Output of a DFT surrogate for materials that may not exist:

formula	space group	functional	remark	result
hexagonal In2Se3(10-10)/orthorhombic BaB2Se6(001) interface	-	ML-r2SCAN+rVV10	this method failed a lab check	ideal work of separation (W_sep) 0.28 J m⁻²
amorphous Si56Sr18Ca14B12 oxynitride with 28% N	-	ML-r2SCAN+rVV10	a learned potential made the glass	formation energy per atom -2.52 eV/atom
film of Al(111) on NaTaO3(120)	-	ML-r2SCAN+rVV10 with HSE06 band edges	-	n-SBH -0.17 eV
Zr6RuCl15	Im-3m	ML-r2SCAN+rVV10	-	estimated bandgap energy 0.04 eV